formula; functional; interfacial energy σ [J m⁻²]
VPt₂ on a 3C-SiC(110) substrate; ML-r2SCAN; 1.71
dimolybdenum boride on a Ga₂AsSb(110) substrate; ML-r2SCAN; 1.50
TiZn₃ on a β-Ga₂O₃(100) substrate; ML-r2SCAN; -1.32
Pt₂Te₃ on a 3C-SiC(100) substrate; ML-r2SCAN; 1.16
Nb₃In on an InAlAs₂(001) substrate; ML-r2SCAN; 0.43
LaPd₃ on a CdZnTe₂(001) substrate; ML-r2SCAN; -0.16
pentavanadium trisilicide on an aluminum arsenide (001) substrate; ML-r2SCAN; 1.72
Sc₃In on a gallium arsenide (100) substrate; ML-r2SCAN; -1.63
Ti₂AlN on an InGaAs₂(110) substrate; ML-r2SCAN; -0.42
VPd2 on Si(111); ML-r2SCAN; -0.97
Ca3Pd on Si(001), with segregated H; ML-r2SCAN; -0.32
niobium dihydride on a F-terminated diamond(100) substrate; ML-r2SCAN; -2.95
VNi₃ on a silicon(100) substrate, with Sn segregated at the interface; ML-r2SCAN; 0.27
ErAu on ZnS(110); ML-r2SCAN; -1.17
LaCo₅ on an AlGaSb₂(110) substrate; ML-r2SCAN; 0.06
Ru₂Si on a 6H-SiC(000-1) substrate; ML-r2SCAN; 1.49